These calculated values have been blurred a little, so none is exact

Task: estimate the approximate HSE06 result for F substituting for O adjacent to the Ba-on-Hf substitution in monoclinic HfO2 (P21/c) (remark: the host may rearrange around Ba_Hf–F_O(+2); a lower state of Ba_Hf–F_O(+2) may be missing; the host may rearrange around Ba_Hf–F_O(+1)).
Answer: energy of the +2/+1 transition above the valence band top 0.68 eV

Task: estimate the approximate HSE06 result for the N_O-Nb_Sn pair in rutile SnO2 (remark: N_O–Nb_Sn(+6) may not be converged; the host may rearrange around N_O–Nb_Sn(+6)).
Answer: thermodynamic charge transition level (+6/+1) from the valence band -0.04 eV